Estimates for ideal, clean interfaces

P63/mmc Ti2GaC(0001) on I41md TaP(103)
functional: ML-predicted r2SCAN+rVV10
W_sep: 4.27 J/m²

Ir(111) on an YTaO4(−111) (M′-fergusonite structure) substrate
functional: ML-predicted r2SCAN+rVV10
remark: this method failed a lab check: a work of adhesion's change between two substrates
W_sep: 1.28 J/m²

rhombohedral KLaS2(0001) covered by δ-Ni2Si(101)
functional: ML-predicted r2SCAN+rVV10
remark: this method failed a lab check: work of separation
W_sep: 0.46 J/m²

cubic Fe4N(111) covered by monoclinic NbTe2(20-1)
functional: ML-predicted r2SCAN+rVV10
W_sep: 1.83 J/m²

trigonal BaMg2As2(10-11) covered by CrB-type TaB(111)
functional: ML-predicted r2SCAN+rVV10
remark: this method failed a lab check: work of separation
W_sep: 1.7 J/m²

Pnma NiSi(001) on I4/mcm Ta2Ni(110)
functional: ML-predicted r2SCAN+rVV10
W_sep: 4.95 J/m²

cubic YB12(100) covered by orthorhombic HfSi(210)
functional: ML-predicted r2SCAN+rVV10
W_sep: 3.42 J/m²

Fm-3m Co(111) on P42/mnm ZnF2(101)
functional: ML-predicted r2SCAN+rVV10
remark: this method failed a lab check: work of separation
W_sep: 0.94 J/m²

Fm-3m TiN(100) on P63/mmc Tb(10-11)
functional: ML-predicted r2SCAN+rVV10
W_sep: 2.16 J/m²

cubic BeSe(110) covered by cubic Nb3Al2C(110)
functional: ML-predicted r2SCAN+rVV10
remark: this method failed a lab check: work of separation
W_sep: 1.32 J/m²

I4/mmm WSi2(101) on I41md TaAs(103)
functional: ML-predicted r2SCAN+rVV10
W_sep: 2.09 J/m²

Ag(001) on MgAl2O4(001) (spinel structure)
functional: ML-predicted r2SCAN+rVV10
remark: this method failed a lab check: a work of adhesion's change between two substrates
W_sep: 0.72 J/m²

cubic RuAl(110) covered by bcc Na(100)
functional: ML-predicted r2SCAN+rVV10
W_sep: 1.36 J/m²

rhombohedral RbErO2(10-14) covered by hexagonal Hf3Al3C5(0001)
functional: ML-predicted r2SCAN+rVV10
remark: this method failed a lab check: work of separation
W_sep: 1.44 J/m²

rhombohedral Bi(0001) covered by hexagonal Ru(0001)
functional: ML-predicted r2SCAN+rVV10
W_sep: 1.51 J/m²

trirutile Bi2MgO6(100) covered by tetragonal W5Si3(100)
functional: ML-predicted r2SCAN+rVV10
remark: this method failed a lab check: work of separation
W_sep: 4.91 J/m²

rhombohedral KLuS2(10-14) covered by tetragonal V3B2(201)
functional: ML-predicted r2SCAN+rVV10
remark: this method failed a lab check: work of separation
W_sep: 1.31 J/m²

hexagonal Ti(0001) covered by tetragonal TaAs(103)
functional: ML-predicted r2SCAN+rVV10
W_sep: 3.95 J/m²

P-3m1 Ag2F(01-11) on C2/m In2Ge2O7(010)
functional: ML-predicted r2SCAN+rVV10
remark: this method failed a lab check: work of separation
W_sep: 1.28 J/m²

orthorhombic PtGe2(110) covered by pyrite-type PdSb2(100)
functional: ML-predicted r2SCAN+rVV10
W_sep: 1.13 J/m²

hexagonal WN(0001) covered by orthorhombic SrSn(010)
functional: ML-predicted r2SCAN+rVV10
W_sep: 2.66 J/m²

orthorhombic FeP2(010) covered by hexagonal K3P(10-10)
functional: ML-predicted r2SCAN+rVV10
W_sep: 0.7 J/m²

orthorhombic Ba2ZnAs2(110) covered by tetragonal Ta2Si(101)
functional: ML-predicted r2SCAN+rVV10
remark: this method failed a lab check: work of separation
W_sep: 1.36 J/m²

P-4m2 AlGaAs2(112) [zincblende (110)] on Pnma SrZrO3(001)
functional: ML-predicted r2SCAN+rVV10
W_sep: 1.58 J/m²